Machine-learning estimates, not calculations

Within surrogate r2SCAN+rVV10, C15 YRh2 (100)/cubic BaSe (100) (remark: this method failed a lab check: work of separation) is found to have a work per unit area to separate the interface into two free surfaces of 1.2 J/m^2.